## largely disordered PdW on a-Al2O3, with 2 interfacial O atoms per nm²
ML-r2SCAN results
remark: a learned potential made the glass
work of adhesion Wad for rigid separation: 2.2 J/m2

## Pt3V on amorphous ZrO2
ML-r2SCAN results
remark: a learned potential made the glass
work of adhesion Wad for rigid separation: 2.2 J/m2

## crystalline YZrN2 on a-ZrO2, with 2 interfacial O atoms per nm²
ML-r2SCAN results
remark: a learned potential made the glass
work of adhesion Wad for rigid separation: 4.3 J/m2

## Sc3Os on a-ZrO2, with 4.5 interfacial O atoms per nm²
ML-r2SCAN results
remark: a learned potential made the glass
work of adhesion Wad for rigid separation: 4.4 J/m2

## crystalline V3NbC4 on a-ZrO2
ML-r2SCAN results
remark: a learned potential made the glass
work of adhesion Wad for rigid separation: 1.4 J/m2

## crystalline Hf3TiC4 on a-ZrO2
ML-r2SCAN results
remark: a learned potential made the glass
work of adhesion Wad for rigid separation: 2.1 J/m2

## Zn3Nb on amorphous SiO2
ML-r2SCAN results
remark: a learned potential made the glass
work of adhesion Wad for rigid separation: 0.3 J/m2

## Ru3Bi on a-HfSiO4
ML-r2SCAN results
remark: a learned potential made the glass
work of adhesion Wad for rigid separation: 0.2 J/m2

## FePd on amorphous HfO2 with 7 O/nm² between them
ML-r2SCAN results
remark: a learned potential made the glass
work of adhesion Wad for rigid separation: 2.7 J/m2

## YRh on a-HfSiO4
ML-r2SCAN results
remark: a learned potential made the glass
work of adhesion Wad for rigid separation: 2.2 J/m2

## MgW on amorphous HfO2
ML-r2SCAN results
remark: a learned potential made the glass
work of adhesion Wad for rigid separation: 2.0 J/m2

## BiZr on amorphous Al2O3
ML-r2SCAN results
remark: a learned potential made the glass
work of adhesion Wad for rigid separation: 0.7 J/m2

## largely disordered Sc3Os on a-HfO2
ML-r2SCAN results
remark: a learned potential made the glass
work of adhesion Wad for rigid separation: 4.4 J/m2

## CoSb on amorphous HfO2
ML-r2SCAN results
remark: a learned potential made the glass
work of adhesion Wad for rigid separation: 0.2 J/m2

## Ti3Rh on amorphous Al2O3
ML-r2SCAN results
remark: a learned potential made the glass
work of adhesion Wad for rigid separation: 3.5 J/m2

## crystalline AlLa on a-HfO2
ML-r2SCAN results
remark: a learned potential made the glass
work of adhesion Wad for rigid separation: 2.8 J/m2

## Co on a-HfO2, with 2 interfacial O atoms per nm²
ML-r2SCAN results
remark: a learned potential made the glass
work of adhesion Wad for rigid separation: 2.4 J/m2

## Pt3Sr on amorphous HfO2 with 7 O/nm² between them
ML-r2SCAN results
remark: a learned potential made the glass
work of adhesion Wad for rigid separation: 2.9 J/m2

## Re3Y on a-HfO2
ML-r2SCAN results
remark: a learned potential made the glass
work of adhesion Wad for rigid separation: 3.3 J/m2

## crystalline PbTiN2 on a-HfO2
ML-r2SCAN results
remark: a learned potential made the glass
work of adhesion Wad for rigid separation: 1.6 J/m2

## crystalline YZrN2 on a-ZrO2, with 4.5 interfacial O atoms per nm²
ML-r2SCAN results
remark: a learned potential made the glass
work of adhesion Wad for rigid separation: 5.0 J/m2

## ReY on a-HfSiO4
ML-r2SCAN results
remark: a learned potential made the glass
work of adhesion Wad for rigid separation: 2.5 J/m2

## Os3Ru on a-ZrO2
ML-r2SCAN results
remark: a learned potential made the glass
work of adhesion Wad for rigid separation: 2.3 J/m2

## TcPt on a-Al2O3
ML-r2SCAN results
remark: a learned potential made the glass
work of adhesion Wad for rigid separation: 1.7 J/m2

## crystalline MoV on a-SiO2
ML-r2SCAN results
remark: a learned potential made the glass
work of adhesion Wad for rigid separation: 2.1 J/m2

## crystalline NbRu on a-HfO2
ML-r2SCAN results
remark: a learned potential made the glass
work of adhesion Wad for rigid separation: 3.2 J/m2

## Be3Ti on amorphous HfO2 with 4.5 O/nm² between them
ML-r2SCAN results
remark: a learned potential made the glass
work of adhesion Wad for rigid separation: 3.5 J/m2

## crystalline Zr3ScC4 on a-SiO2
ML-r2SCAN results
remark: a learned potential made the glass
work of adhesion Wad for rigid separation: 2.7 J/m2

## Ba3In on a-ZrO2, with 4.5 interfacial O atoms per nm²
ML-r2SCAN results
remark: a learned potential made the glass
work of adhesion Wad for rigid separation: 3.2 J/m2

## crystalline HfTiN2 on amorphous ZrO2 with 4.5 O/nm² between them
ML-r2SCAN results
remark: a learned potential made the glass
work of adhesion Wad for rigid separation: 5.3 J/m2

## crystalline Al3ZrC4 on a-ZrO2, with 7 interfacial O atoms per nm²
ML-r2SCAN results
remark: a learned potential made the glass
work of adhesion Wad for rigid separation: 3.1 J/m2

## Ni3W on a-ZrO2
ML-r2SCAN results
remark: a learned potential made the glass
work of adhesion Wad for rigid separation: 2.1 J/m2